Ca3AcMoN5 [No. 156] was studied in ML-r2SCAN meta-GGA, where its electron mass (along c) equals 2.6 m_e.
CaGaIO6 [No. 102] was studied in ML-r2SCAN meta-GGA, where its electron mass (along c) equals 0.4 m_e.
N12H18 [No. 148] was studied in ML-r2SCAN+rVV10, where its electron mass (along c) equals 0.9 m_e.
Within ML-r2SCAN meta-GGA, Li3(Al12H12)At [No. 166] is found to have an electron mass (along c) of 1.0 m_e.
LiFeGeO4 [No. 9] was studied in ML-r2SCAN+U, where its electron mass (along c) equals 17 m_e.
Within ML-r2SCAN+rVV10, K2CaGeTe4 [No. 121] is found to have an electron mass (along c) of 0.4 m_e.
CaSrAsCl [R3m] was studied in ML-r2SCAN+rVV10, where its electron mass (along c) equals 0.4 m_e.
Sr7ZnSn2Se10 [I4] was studied in ML-r2SCAN+rVV10, where its electron mass (along c) equals 0.4 m_e.
Within ML-r2SCAN+U, CaSr3Mo4O12 [P4/nmm] is found to have an electron mass (along c) of 6 m_e.
UCrO5 [P-1] was studied in ML-r2SCAN+U, where its electron mass (along c) equals 5 m_e.
Within ML-r2SCAN+rVV10, CsRbNa2I4 [No. 10] is found to have an electron mass (along c) of 0.3 m_e.
Within ML-r2SCAN meta-GGA, Ba5Hf8Ti12N30 [Cmcm] is found to have an electron mass (along c) of 1.6 m_e.
Within ML-r2SCAN+U, BiCrGeO5 [Pc] is found to have an electron mass (along c) of 0.7 m_e.
Sr4MnZrO8 [No. 65] was studied in ML-r2SCAN+U, where its electron mass (along c) equals 1.5 m_e.
Mg2ScTaSe6 [R3] was studied in ML-r2SCAN meta-GGA, where its electron mass (along c) equals 1.2 m_e.
Within ML-r2SCAN+rVV10, VAsF8 [No. 11] is found to have an electron mass (along c) of 12 m_e.
Within ML-r2SCAN meta-GGA, Sr2CV2O8 [No. 166] is found to have an electron mass (along c) of 6 m_e.
Within ML-r2SCAN meta-GGA, K10Mg12Ti3RuF48 [No. 167] is found to have an electron mass (along c) of 36 m_e.
ordered Bi2Te1.5Se1.5 [No. 160] was studied in ML-r2SCAN+rVV10, where its electron mass (along c) equals 0.7 m_e.
Ba4MnMoO8 [No. 65] was studied in ML-r2SCAN+U, where its electron mass (along c) equals 1.7 m_e.
AcMg2O4 [No. 88] was studied in ML-r2SCAN meta-GGA, where its electron mass (along c) equals 3 m_e.
K2CoP [No. 63] was studied in ML-r2SCAN+rVV10, where its electron mass (along c) equals 0.7 m_e.
Within ML-r2SCAN meta-GGA, Na3HfF7 [Cm] is found to have an electron mass (along c) of 0.6 m_e.
Fr3PbZn2F9 [No. 164] was studied in ML-r2SCAN meta-GGA, where its electron mass (along c) equals 0.6 m_e.